Estimates for ideal, clean interfaces

TmIn3(100)/ScPO4(110) junction
functional: ML-predicted r²SCAN+rVV10
remark: this method failed a lab check: work of separation
work of separation: 0.88 J/m²

ZrTe(11-20)/NiGe(101) junction
functional: ML-predicted r²SCAN+rVV10
work of separation: 2.24 J/m²

BaPd(010)/LuNbO4(010) junction
functional: ML-predicted r²SCAN+rVV10
remark: this method failed a lab check: work of separation
work of separation: 0.66 J/m²

ZrMo2(111)/Ru(10-11) junction
functional: ML-predicted r²SCAN+rVV10
work of separation: 6.17 J/m²

I41/a SrMoO4(001) on Fm-3m YN(100)
functional: ML-predicted r²SCAN+rVV10
work of separation: 0.72 J/m²

Pm-3n Nb3Sn(110) on P63/mmc Pt2B(0001)
functional: ML-predicted r²SCAN+rVV10
work of separation: 4.63 J/m²

ZnSnAs2(100)/CsF(100) junction
functional: ML-predicted r²SCAN+rVV10
work of separation: 0.5 J/m²

TiB(210)/Ir2P(100) junction
functional: ML-predicted r²SCAN+rVV10
work of separation: 5.73 J/m²

VH2(111)/Fe4N(111) junction
functional: ML-predicted r²SCAN+rVV10
work of separation: 3.87 J/m²

TaN(11-20) [P-62m]/BaHCl(101) junction
functional: ML-predicted r²SCAN+rVV10
remark: this method failed a lab check: work of separation
work of separation: 0.58 J/m²

ferroelectric orthorhombic ZrO2(110)/NaAlF4(010) junction
functional: ML-predicted r²SCAN+rVV10
work of separation: 1.3 J/m²

AlF3(10−10)/TiN(001) interface
functional: ML-predicted r²SCAN+rVV10
remark: this method failed a lab check: a work of adhesion's change between two substrates
work of separation: 0.45 J/m²

TbAs(100)/trigonal La2O3(0001) junction
functional: ML-predicted r²SCAN+rVV10
remark: this method failed a lab check: work of separation
work of separation: 0.77 J/m²

Ti3O(10-11)/TaNi3(001) junction
functional: ML-predicted r²SCAN+rVV10
work of separation: 4.23 J/m²

LaBi(100)/TiSi2(010) [Cmcm] junction
functional: ML-predicted r²SCAN+rVV10
work of separation: 1.49 J/m²

Ni3P(110)/Sr2Ru3O10(100) junction
functional: ML-predicted r²SCAN+rVV10
work of separation: 1.33 J/m²

PtCoO2(01-12)/hexagonal NbN(10-10) junction
functional: ML-predicted r²SCAN+rVV10
work of separation: 2.37 J/m²

SrMg(100)/hexagonal MoTe2(0001) junction
functional: ML-predicted r²SCAN+rVV10
remark: this method failed a lab check: work of separation
work of separation: 0.92 J/m²

Cd(10-10)/Nb2Se(001) junction
functional: ML-predicted r²SCAN+rVV10
work of separation: 0.96 J/m²

WB2(0001)/Ru5Si3(010) junction
functional: ML-predicted r²SCAN+rVV10
work of separation: 5.43 J/m²

PtO2(100)/InGaSb2(112) [zincblende (110)] junction
functional: ML-predicted r²SCAN+rVV10
work of separation: 2.17 J/m²

Ni(111) on TiC(001) (rock salt structure)
functional: ML-predicted r²SCAN+rVV10
remark: this method has passed no lab check, and failed one on pairs that react
work of separation: 3.42 J/m²

Pd3Te2(021)/KHoS2(0001) junction
functional: ML-predicted r²SCAN+rVV10
remark: this method failed a lab check: work of separation
work of separation: 0.41 J/m²

YPt3(100)/NbAs(001) junction
functional: ML-predicted r²SCAN+rVV10
work of separation: 4.84 J/m²

ScSe(100)/MoP(0001) junction
functional: ML-predicted r²SCAN+rVV10
work of separation: 2.59 J/m²

Ru(10-10)/cubic CdSe(110) junction
functional: ML-predicted r²SCAN+rVV10
remark: this method failed a lab check: work of separation
work of separation: 2.03 J/m²

Pnma IrSi(101) on I41/amd Sn(100)
functional: ML-predicted r²SCAN+rVV10
work of separation: 1.82 J/m²

Rh(110)/Ti2AlN(10-10) junction
functional: ML-predicted r²SCAN+rVV10
work of separation: 3.42 J/m²

SrCaGe(100)/CsS(010) junction
functional: ML-predicted r²SCAN+rVV10
work of separation: 0.51 J/m²

Ce(111) on BaWO4(101) (scheelite structure)
functional: ML-predicted r²SCAN+rVV10
remark: this method failed a lab check: a work of adhesion's change between two substrates
work of separation: 0.84 J/m²

Im-3m W(100) on I4/m Nb5Se4(110)
functional: ML-predicted r²SCAN+rVV10
work of separation: 2.76 J/m²

ZrPtGe(100)/TiO2(112) [I41/amd] junction
functional: ML-predicted r²SCAN+rVV10
remark: this method failed a lab check: work of separation
work of separation: 2.43 J/m²